Estimates, from a fitted model

Columns: ML-estimated band gap [eV]; ML-estimated bulk modulus [GPa]; ML-estimated formation enthalpy [eV atom⁻¹]; ML-estimated thermal conductivity [W/(m K)]
ZrLi₂ZnS₄ is 2.4, 52, -1.52, 1.65
orthorhombic PbHgS₂ (Pmc2₁, #26) is 1.7, 29, -0.34, 0.64
LiTlO2 is 2.4, 100, -1.30, 3.91
Eu₂ZrN₅ is 1.4, 140, -1.28, 6.3
ZnAgAs is 0.43, 75, -0.13, 1.57
Pb2B1.6Ga0.4S5 (P-1) is 2.2, 32, -0.56, 0.79
In0.85Ga1.15HgSe4 is 1.8, 37, -0.59, 1.05
Eu₂SrGe₂S₆O is 2.3, 47, -1.73, 1.15